Estimates, from a fitted model

Columns: ML-estimated characteristic Debye temperature [K]; ML-estimated heat conductivity [W/mK]; ML-estimated compression modulus [GPa]
MnAlPd2: 275 39.7 141
MgInAu: 209 58 75
Mn2TlTe2: 145 1.06 27.5
NdNi2P2N: 419 13.9 147
Y0.94Hf0.06FeGa [Pnma]: 322 3.06 92
ZnTe2: 210 1.52 47.3
La5AgMg3: 183 3.90 36.0
SrSe2: 232 1.75 47.0
NGe6: 324 5.9 70
Zr4Zn2O: 317 6.1 133
Rb1.3K0.7SnS3: 173 0.85 16.7
SrCo2Sb2: 222 11.3 53
tetragonal Ga2Sb2Cl [I4/mmm]: 210 2.46 35.6
Nd2Pd2Pb: 189 15.0 77
IrGe0.95Sn0.05: 215 9.6 174
CrAs0.25Sb1.75: 290 2.94 86
MgCo2Ge2: 409 38.4 119
Nd0.07Zr1.93Sb: 259 5.2 104
CuHg: 158 84 92
MnC6: 723 42.7 152
K2TiO3 (potassium metatitanate): 368 2.32 53
Re0.26Mo0.74: 410 25.2 297
MnZr5P3Ni2: 401 4.83 157
Mn1.995Fe0.665Pd5B2: 298 13.3 174